## Ca7SeBr12 (R-3)
ML-hybrid DFT (HSE06) results
predicted least direct gap: 5.32 eV

## Cr2BiLaO6 (Pnma)
ML-hybrid DFT (HSE06) results
predicted least direct gap: 3.69 eV

## trigonal GeTe3Y (P-31m)
ML-hybrid DFT (HSE06) results
predicted least direct gap: 1.54 eV

## monoclinic Ge2ScTe6Tl3 (C2/m)
ML-r²SCAN+rVV10 results
predicted least direct gap: 0.72 eV